Estimates, from a fitted model

# ML-estimated indentation hardness [GPa]; ML-estimated point of fusion [kelvins]; ML-estimated formation enthalpy [eV/atom]; ML-estimated bulk modulus [gigapascals]
As$_{5}$LaMn$_{6}$ 3.6, 1500, -0.59, 62
Y$_{0.9}$Fe$_{2}$Zr$_{0.1}$ 5.5, 1500, -0.12, 100
Pd$_{0.9619}$Pt$_{0.0506}$Mn$_{0.975}$In$_{1.0125}$ (F$\bar{4}$3m, #216) 3.0, 1300, -0.42, 92
Cu$_{6}$Nb$_{7}$ (R$\bar{3}$m, #166) 7.2, 1500, -0.03, 181
Mn$_{3}$Ni$_{2}$Sn 4.8, 1300, -0.22, 102
Bi$_{0.89}$Se$_{0.48}$Sb$_{0.55}$Pt 3.7, 1100, -0.41, 107
CuFeO$_{5}$SrYb 7.0, 1700, -2.41, 117
CuCoAu 2.8, 1200, 0.05, 160
HgTe0.6Se0.4 0.33, 950, -0.18, 48.2
Bi$_{2}$S$_{2}$SeTe$_{2}$ 0.9, 820, -0.26, 32.2
H$_{7}$Cl$_{0.96}$Br$_{0.04}$O$_{7}$ 0.56, 280, -0.62, 15.8
ScRh$_{3}$B$_{0.7}$C$_{0.3}$ 9, 1800, -0.73, 214
Ni0.95H0.05 1.6, 1600, 0.00, 194
AlRe$_{3}$ 11, 2500, -0.19, 299
FNbRe 9, 1900, -1.20, 218
Ti$_{5}$Ga$_{1.96}$Ge$_{1.04}$ 9, 1800, -0.55, 123